Values estimated by a neural network (not simulated directly):

When lithium gallium sulfide (LiGaS2) (I-42d, no. 122) is calculated with ML-r2SCANh, the optical permittivity ε_opt is 4.43.
When cobalt rhodium oxide (CoRhO3) (R-3, no. 148) is calculated with ML-r²SCAN, the optical permittivity ε_opt is 11.1.